Machine-learning estimates for possibly hypothetical materials (not calculations)

formula; symmetry; system; functional; IP [eV]
LaGdGa2O6; P-1, no. 2; (10-2) surface plane; ML-r2SCAN; 6.14
CuGeO3; C2/m, no. 12; (100) surface plane; ML-r²SCAN+U+rVV10; 7.16
Ca6ScAlW2O15; R-3, no. 148; (01-12) surface plane; ML-r2SCAN; 4.98
AgIn2AsS2; I-4m2, no. 119; (001) surface plane; ML-r2SCAN; 5.59